compound	symmetry	theory	remark	result
barium magnesium fluoride (010) [Cmc21]/strontium titanate (110) [Pm-3m] junction	-	ML-r2SCAN+rVV10 with HSE06 band edges	-	conduction band step from SrTiO3 to BaMgF4 3.02 eV
C12H10F3Si3O	P-1, #2	ML-r2SCAN+rVV10	-	energy separation between the two highest valence bands 0.222 eV
Na13Nb2P10Au	R-3	ML-DFT (r2SCAN)	-	predicted band gap volume deformation potential -0.11 eV
C28H34N4O4	P-1, #2	ML-DFT (r2SCAN)	-	Poisson's coefficient ν 0.316
SrAu2O4	Pmmn	ML-DFT (r2SCAN)	-	band gap pressure coefficient 12 meV/GPa
B10 Ga2 Mn1 Nb1 Ni21	P-6m2, #187	ML-DFT (r2SCAN)	-	elastic stiffness C13 163 GPa
SrCoSn	P4/nmm	ML-DFT (r2SCAN)	-	volume 25.5 Å³/atom
Nb2AlC (0001) [P63/mmc]/lead titanate (100) [P4mm] stack	-	ML-r2SCAN+rVV10 with HSE06 band edges	this method failed a lab check	p-type barrier height 2.62 eV
Rb3NaW2O8	P-3m1	ML-hybrid DFT (HSE06)	-	reflectance in the transparent region below the gap 0.0546
La2ScZrNi4	R-3m	ML-DFT (r2SCAN)	-	N(E_F) 0.74 per eV per atom
Ir1 Mg1 Pd1 Si2	I-4m2, #119	ML-DFT (r2SCAN)	-	reflectance (λ = 450 nm) 48.8 %
Ti2Al2Ge2Pt5	I4/mmm	ML-DFT (r2SCAN)	-	lowest volume plasmon energy E_p 17.5 eV
Au5VMo6	Immm	ML-DFT (r2SCAN)	-	hyperbolic window width 0.000 eV
K12SnTe3S5	P-1	ML-r2SCAN+rVV10	-	effective electron mass in the c direction 0.45 m₀
Fr3 Na1 O14 S4	P-1, #2	ML-DFT (r2SCAN)	-	averaged LO-phonon energy E_LO 25.5 meV
Cr4 Mg1 Mn1 S6 Se3	I-4c2, #120	ML-DFT (r2SCAN)	-	logarithmic volume derivative of the magnetic moment 0.32